a tungsten(110) contact to single-layer tin selenide was studied in ML-r2SCAN+rVV10, where its unrelaxed work of separation equals 3.78 J/m².
a rhenium(10-10) contact to single-layer gallium selenide was studied in ML-r2SCAN+rVV10, where its unrelaxed work of separation equals 2.01 J/m².
a tungsten disilicide (110) contact to single-layer molybdenum disulfide was studied in ML-r2SCAN+rVV10, where its unrelaxed work of separation equals 0.95 J/m².
Within ML-r2SCAN+rVV10, a zirconium silicon sulfide contact to single-layer germanium selenide is found to have a unrelaxed work of separation of 0.36 J/m².
monolayer WS2 on Ti2CCl2 was studied in ML-r2SCAN+rVV10, where its unrelaxed work of separation equals 0.30 J/m².
monolayer SnS2 on Ta(100) was studied in ML-r2SCAN+rVV10, where its unrelaxed work of separation equals 8.74 J/m².
a titanium disulfide contact to single-layer molybdenum diselenide was studied in ML-r2SCAN+rVV10, where its unrelaxed work of separation equals 0.31 J/m².
Within ML-r2SCAN+rVV10, a nickel ditelluride contact to single-layer phosphorene is found to have a unrelaxed work of separation of 0.34 J/m².
a silver(110) contact to single-layer tin disulfide was studied in ML-r2SCAN+rVV10, where its unrelaxed work of separation equals 0.93 J/m².
Within ML-r2SCAN+rVV10, a vanadium diselenide contact to single-layer lead iodide is found to have a unrelaxed work of separation of 0.20 J/m².
a purple plague (111) contact to single-layer bismuth oxychloride was studied in ML-r2SCAN+rVV10, where its unrelaxed work of separation equals 0.35 J/m².
Within ML-r2SCAN+rVV10, monolayer GeS on Fe(110) is found to have a unrelaxed work of separation of 3.27 J/m².
Within ML-r2SCAN+rVV10, an indium(101) contact to single-layer tin monosulfide is found to have a unrelaxed work of separation of 0.50 J/m².
monolayer ZrSe2 on Rh(111) was studied in ML-r2SCAN+rVV10, where its unrelaxed work of separation equals 1.57 J/m².
a nickel disilicide (110) contact to single-layer germanium selenide was studied in ML-r2SCAN+rVV10, where its unrelaxed work of separation equals 0.72 J/m².
a rhenium(0001) contact to single-layer antimonene was studied in ML-r2SCAN+rVV10, where its unrelaxed work of separation equals 1.57 J/m².
a niobium nitride (100) contact to single-layer arsenene was studied in ML-r2SCAN+rVV10, where its unrelaxed work of separation equals 1.36 J/m².
monolayer GeSe on Pd(100) was studied in ML-r2SCAN+rVV10, where its unrelaxed work of separation equals 2.93 J/m².
Within ML-r2SCAN+rVV10, a rhenium(0001) contact to single-layer tin monosulfide is found to have a unrelaxed work of separation of 2.66 J/m².
a niobium disulfide contact to single-layer zirconium nitride chloride was studied in ML-r2SCAN+rVV10, where its unrelaxed work of separation equals 0.24 J/m².
a gold(111) contact to single-layer bismuth oxyiodide was studied in ML-r2SCAN+rVV10, where its unrelaxed work of separation equals 0.43 J/m².
Within ML-r2SCAN+rVV10, an iron(110) contact to single-layer bismuth telluride is found to have a unrelaxed work of separation of 2.30 J/m².
a tantalum nitride (100) contact to single-layer antimonene was studied in ML-r2SCAN+rVV10, where its unrelaxed work of separation equals 2.28 J/m².
monolayer MoSSe (S side down) on Ni(111) was studied in ML-r2SCAN+rVV10, where its unrelaxed work of separation equals 1.48 J/m².
a cadmium(0001) contact to single-layer palladium diselenide was studied in ML-r2SCAN+rVV10, where its unrelaxed work of separation equals 0.52 J/m².
Within ML-r2SCAN+rVV10, monolayer WSe2 on Sb(0001) is found to have a unrelaxed work of separation of 0.26 J/m².
Within ML-r2SCAN+rVV10, monolayer GeSe on Ti2CCl2 is found to have a unrelaxed work of separation of 0.27 J/m².
monolayer MoTe2 on Pb(110) was studied in ML-r2SCAN+rVV10, where its unrelaxed work of separation equals 0.43 J/m².
a HfSiS contact to single-layer hafnium disulfide was studied in ML-r2SCAN+rVV10, where its unrelaxed work of separation equals 0.26 J/m².
a zirconium silicon telluride contact to single-layer molybdenum disulfide was studied in ML-r2SCAN+rVV10, where its unrelaxed work of separation equals 0.29 J/m².
a palladium(111) contact to single-layer zirconium disulfide was studied in ML-r2SCAN+rVV10, where its unrelaxed work of separation equals 1.60 J/m².
a cobalt(10-10) contact to single-layer palladium disulfide was studied in ML-r2SCAN+rVV10, where its unrelaxed work of separation equals 2.86 J/m².